Estimates for ideal, clean interfaces

Calculations on a cubic Ge(111)/trigonal CaZn2P2(0001) junction with surrogate r2SCAN+rVV10 yield a work of separation per unit area of 1.33 J/m2.
With surrogate r2SCAN+rVV10, we obtain for F-43m SiC(110) on P-3m1 SnS2(0001) a work of separation per unit area of 0.86 J/m2.
With surrogate r2SCAN+rVV10, we obtain for Be(0001) on LaAlO3(10−14) (rhombohedral perovskite structure) (remark: this method failed a lab check: a work of adhesion's change between two substrates) an interface separation energy of 1.26 J/m2.
With surrogate r2SCAN+rVV10, we obtain for an orthorhombic FeB(210)/fcc Al(110) junction a work of separation per unit area of 2.45 J/m2.
Calculations on a marcasite-type CuSe2(001)/orthorhombic CsCuO(110) junction with surrogate r2SCAN+rVV10 (remark: this method failed a lab check: work of separation) yield a work of separation per unit area of 0.5 J/m2.
With surrogate r2SCAN+rVV10, we obtain for Pm-3m SmRh(100) on Fm-3m Pt(110) a work of separation per unit area of 4.71 J/m2.
With surrogate r2SCAN+rVV10, we obtain for Pm-3m ScRh3(110) on P63/mmc WSe2(0001) (remark: this method failed a lab check: work of separation) a work of separation per unit area of 1.23 J/m2.
With surrogate r2SCAN+rVV10, we obtain for a tetragonal CuAu(110)/hexagonal Zr5Si3(0001) junction a work of separation per unit area of 3.24 J/m2.